A fitted model's guesses (not first-principles results).

With ML-hybrid DFT (HSE06), we obtain for the La self-interstitial (La_{i}) in Al2La4O9 (P2_1/c) (remark: further charges may be stable) a transition level above valence band (0/-1) of 5.43 eV.
With ML-r²SCAN on a learned potential's paths, we obtain for migration of the As vacancy in As3At3AuZn4 (Cmcm) (path: the easiest) a migration barrier of 1.06 eV.
With ML-r²SCAN+rVV10 on a learned potential's paths, we obtain for S_{i} diffusion in Ca2GeS4Sr (P2_1/c) (path: the easiest) a migration barrier of 0.68 eV.
Calculations on ZnMgIr (P-62m) with ML-DFT (r2SCAN) yield an estimated band gap of 0.00 eV.
Calculations on Mn2Ni (I4_1/amd) with ML-DFT (r2SCAN) yield a bulk modulus of 118 GPa.
With ML-hybrid DFT (HSE06), we obtain for BaO6Pa2 (Pbcn) an estimated band gap of 5.04 eV.
With an ML model of a dielectric-dependent hybrid + SOC, we obtain for SrSnO3/PbHfO3 on Sr0.5Pb0.5Sn0.25Ti0.75O3(001) (remark: this method failed a lab check) an electron barrier from the first layer into the second of 0.26 eV.
With ML-r²SCAN+rVV10, we obtain for BBaS3 (P2_1/c) an estimated band gap of 2.56 eV.
With ML-r²SCAN+rVV10, we obtain for amorphous Hf76Al19Fe5 oxide (remark: a learned potential made the glass) a density of 8.44 g/cm³.
Calculations on Ag4P8Si (I4_1/a) (evaluated at temperature T = 300 K) with ML-DFT (r2SCAN) yield an isotopically pure lattice thermal conductivity of 0.76 W/(m K).
Calculations on LaPd4Sn2Y (P-6m2) with ML-DFT (r2SCAN) yield a shear modulus of 37.5 GPa.
Calculations on BeAl2SnN4 (Pmn21) with ML-DFT (r2SCAN) yield an electronic permittivity by r2SCAN of 4.92.